{"compound": "FeCo4Ga5", "space_group": "R-3m", "method": "ML-r2SCAN meta-GGA", "bare plasma frequency ω_pl [eV]": 3.31}
{"compound": "P42/mnm RuO2(100) on P-3m1 Sm2O2S(0001)", "method": "ML-r2SCAN+rVV10 with HSE06 band edges", "remark": "this method failed a lab check; 4f levels left out", "Schottky barrier height for electrons [eV]": 2.61}
{"compound": "Sr0.5Ca0.5TiO3/LaAl0.5Sc0.5O3 on BaTi0.5Ge0.5O3(001)", "method": "an ML model of a dielectric-dependent hybrid + spin-orbit coupling", "remark": "this method failed a lab check", "electron barrier from the first layer into the second layer [eV]": 2.51}
{"compound": "AlInP2 (112) [zincblende (110)] contacted by HoRh (110)", "method": "ML-r2SCAN+rVV10 with HSE06 band edges", "remark": "this method failed a lab check; 4f levels left out", "Schottky barrier height for electrons [eV]": 0.78}
{"compound": "CrPt3CuS5", "space_group": "P-1, triclinic", "system": "Pt_Cr–Cr_Pt double antisite, charge: 0", "method": "ML-r2SCAN+rVV10", "energy required to interchange two atoms on nearby lattice sites [eV]": 1.28}
{"compound": "Cs2NpNb3O12", "space_group": "C2", "method": "ML-r2SCAN meta-GGA", "hole effective mass m_h* [m₀]": 4.1}
{"compound": "SnTiO4", "space_group": "Cm, monoclinic", "system": "substitutional Sb impurity at the Sn site (SbSn), in the growth that favours it most", "method": "ML-r2SCAN with HSE06 band edges", "remark": "further charges may be stable", "formation energy (E_F = E_g/2) [eV]": -1.18}
{"compound": "La2AlSi22Ru35", "space_group": "Pc, monoclinic", "system": "neutral Ru vacancy (VRu), Ru-rich", "method": "ML-r2SCAN meta-GGA", "formation energy [eV]": 0.54}
{"compound": "AlGa2NaF8", "space_group": "Cmme, orthorhombic", "method": "ML-r2SCAN+rVV10", "predicted bandgap [eV]": 4.46}
{"compound": "ScCo/4H-SiC (0001) contact", "method": "ML-r2SCAN with HSE06 band edges", "remark": "this method failed a lab check", "Schottky barrier height for electrons [eV]": 1.26}
{"compound": "InNaGeSiAs4", "space_group": "I-4, tetragonal", "system": "antisite Si on the In sublattice (SiIn), in the growth that favours it most", "method": "ML-r2SCAN+rVV10 with HSE06 band edges", "remark": "further charges may be stable", "formation energy (E_F = E_g/2) [eV]": 0.69}
{"compound": "Al4AgCu15", "space_group": "P4/mmm, tetragonal", "method": "ML-r2SCAN meta-GGA", "E_f [eV/atom]": -0.12}